Properties predicted by machine learning for possibly hypothetical materials:

| crystal | space group | theory | remark | minimum lattice thermal conductivity [W/(m K)] |
|---|---|---|---|---|
| La2CoAuN | P4/mmm | ML-r2SCAN | probably metallic, and in good metals electrons carry most of the heat | 0.628 |